# Values estimated by a neural network for materials that may not exist

Calculations on glassy 45.8In2O3-23.7Y2O3-30.5CaO (mol%) with ML-r2SCAN with HSE06's shift (remark: a learned potential made the glass; this method failed a lab check) yield a predicted Eg (Tauc) of 3.00 eV. With ML-r2SCAN with HSE06's shift, we obtain for glassy As28In7Si65 (remark: a learned potential made the glass; this method failed a lab check) a predicted Eg (Tauc) of 1.18 eV. With ML-r2SCAN with HSE06's shift, we obtain for glassy P20Ge8Te26Se46 (remark: a learned potential made the glass; this method failed a lab check) a predicted Eg (Tauc) of 1.09 eV. Calculations on glassy 74.2ZrO2-25.8Lu2O3 (mol%) with ML-r2SCAN with HSE06's shift (remark: a learned potential made the glass; this method failed a lab check) yield a predicted Eg (Tauc) of 5.19 eV.